Calculated results with some random noise added

Crystal	Space group	Case	Functional	Remark	Result
TiC	Fm-3m	N migration by the vacancy mechanism, rock-salt, on C's site, paired with a vacancy of C	approximate DFT-r2SCAN	-	3D migration energy barrier E_m 3.63 eV
BAs	F-43m	Ni migration by the interstitial mechanism, zinc-blende, charge 0	approximate DFT-HSE06	-	3D migration energy barrier E_m 1.46 eV
θ-Al2O3	-	interstitial Zr (Zr_i) diffusion, q=+4	approximate DFT-r2SCAN	r2SCAN's barrier changed by +0.51 eV from the smaller supercell to the larger, so it may not be converged in the cell's size; In r2SCAN a form with the displaced host atom further from the guest, or the host further rearranged, lies up to 0.3 eV below the lowest compact form	barrier to migration in the [0 1 0] direction 1.68 eV
YF3	Pnma	Ge migration by the interstitial mechanism, orthorhombic, charge +4	approximate DFT-r2SCAN	-	barrier to migration in the [0 1 0] direction 1.6 eV
cuprite Cu2O	-	interstitial N (N_i) diffusion, q=+1, unpaired electrons: 2	approximate DFT-HSE06	-	3D migration energy barrier E_m 1.66 eV
tetragonal TiSrO3	-	interstitial Ge (Ge_i) diffusion, q=+4	approximate DFT-r2SCAN	-	3D migration energy barrier E_m 0.9 eV
GaP	F-43m	Ru migration by the interstitial mechanism, zinc-blende, charge +2	approximate DFT-r2SCAN	At the highest saddle the closed shell isn't the lowest electronic state; If the spin changes on the way, to 2 unpaired electrons, the barrier in r2SCAN in the smaller cell could be as low as 1.57 eV	3D migration energy barrier E_m 1.82 eV
rutile GeO2	-	vacancy-mediated Sc diffusion on the Ge sublattice, q=-5	approximate DFT-HSE06	The guest and the vacancy have formal charges of one sign, so they may repel, and be kept together only by the definition	barrier to migration in the [0 0 1] direction 2.7 eV
garnet Al5Y3O12	-	interstitial N (N_i) diffusion, q=-1	approximate DFT-r2SCAN	-	barrier to migration in the [1 1 -1] direction 0.76 eV
BeO	P63mc	Hf migration by the interstitial mechanism, wurtzite, charge +4	approximate DFT-HSE06	-	E_m in the (0 0 1) plane 1.92 eV
C54 TiSi2	-	vacancy-mediated vanadium diffusion on the Ti sublattice	approximate DFT-r2SCAN	-	barrier to migration in the [0 1 1] direction 4.37 eV
ZrO2	P21/c	Cl migration by the vacancy mechanism, monoclinic, on O's site, paired with a vacancy of O, charge +1	approximate DFT-r2SCAN	At the highest saddle the closed shell isn't the lowest electronic state	E_m in the (1 0 0) plane 2.42 eV